Machine-learning estimates, not calculations

Task: estimate the ML-r2SCAN+rVV10 result for NbIr (100) [P4/mmm]/SrPd$_{2}$ (111) [Fd$\bar{3}$m].
Answer: work of separation (WoS) 2.64 J/m2

Task: estimate the ML-r2SCAN+rVV10 result for P-4m2 InGaAs2(100) [zincblende (110)] on Pnma SrSnO3(001).
Answer: work of separation (WoS) 1.39 J/m2

Task: estimate the ML-r2SCAN+rVV10 result for potassium azide (001) [I4/mcm]/germanium monosulfide (100) [Pnma].
Answer: work of separation (WoS) 0.22 J/m2

Q: What does ML-r2SCAN+rVV10 give for CaAg (010) [Cmcm]/iridium (100) [Fm$\bar{3}$m]?
A: The work of separation (WoS) is 3.2 J/m2.